Estimates for ideal, clean interfaces

Within surrogate r2SCAN+rVV10, Au(100) on a VNi₃(001) substrate is found to have a W_sep of 3.7 J m-2.
Within surrogate r2SCAN+rVV10, MgAu(110) on a CuAlSe₂(101) substrate (remark: this method failed a lab check: work of separation) is found to have a W_sep of 0.9 J m-2.
Within surrogate r2SCAN+rVV10, Ru(0001) on a Pb(100) substrate is found to have a W_sep of 2.3 J m-2.
LuMg(110) on an Y₃Ge₅(010) substrate was studied in surrogate r2SCAN+rVV10, where its W_sep equals 2.1 J m-2.
Within surrogate r2SCAN+rVV10, RuAl(110) on an Ag(111) substrate is found to have a W_sep of 2.7 J m-2.
Within surrogate r2SCAN+rVV10, TiAlN₂(001) [rock salt (100)] on a K₂Te(111) substrate (remark: this method failed a lab check: work of separation) is found to have a W_sep of 0.4 J m-2.
Within surrogate r2SCAN+rVV10, hexagonal GaN(0001)A on a MgBr₂(0001) substrate is found to have a W_sep of 0.4 J m-2.
NbAs(001) on a MgH₂(100) substrate was studied in surrogate r2SCAN+rVV10 (remark: this method failed a lab check: work of separation), where its W_sep equals 2.4 J m-2.
Within surrogate r2SCAN+rVV10, HfRu(110) on a GaSe(0001) [P6₃/mmc] substrate (remark: this method failed a lab check: work of separation) is found to have a W_sep of 1.1 J m-2.
Fm-3m TaC(100) on Cmcm TaB(010) was studied in surrogate r2SCAN+rVV10, where its W_sep equals 6.2 J m-2.
P4/mmm MnIr(110) on C2/m ZnV2O6(001) was studied in surrogate r2SCAN+rVV10 (remark: this method failed a lab check: work of separation), where its W_sep equals 1.7 J m-2.
Al(111) on a ScB₂(101̄1) substrate was studied in surrogate r2SCAN+rVV10, where its W_sep equals 2.4 J m-2.
Within surrogate r2SCAN+rVV10, Co₂AlSi₂(0001) on a CrI₃(0001) substrate (remark: this method failed a lab check: work of separation) is found to have a W_sep of 0.4 J m-2.
InGaO₃(0001) on a CuScS₂(112̄0) substrate was studied in surrogate r2SCAN+rVV10, where its W_sep equals 1.1 J m-2.
Ag(100) on a SnS(100) substrate was studied in surrogate r2SCAN+rVV10 (remark: this method failed a lab check: work of separation), where its W_sep equals 0.9 J m-2.
Zr(0001) on a TiRe(100) substrate was studied in surrogate r2SCAN+rVV10, where its W_sep equals 5.7 J m-2.